Output of a DFT surrogate for materials that may not exist (not simulated directly).

Q: What does ML-r2SCAN+U give for the CrVP2O8(010) surface (No. 1)?
A: The specific surface energy is 0.91 J m-2.

Q: What does ML-HSE06+SOC give for an Al0.75Ga0.25As0.6875Sb0.3125/Al0.1875Ga0.8125As0.8125P0.1875 heterostructure on a (001) GaAs substrate (remark: this method failed a lab check)?
A: The conduction band offset of Al0.1875Ga0.8125As0.8125P0.1875 with respect to Al0.75Ga0.25As0.6875Sb0.3125 is 0.06 eV.

Task: estimate the ML-r2SCAN with HSE06's shift result for amorphous Hf41Si38Ge15Ti6 oxide (remark: a learned potential made the glass; this method failed a lab check).
Answer: estimated Tauc gap 4.81 eV

Q: What does ML-r2SCAN give for a neutral Ca vacancy in Ca2AuZn7 (P-4m2) (Ca-rich)?
A: The E_f is 2.96 eV.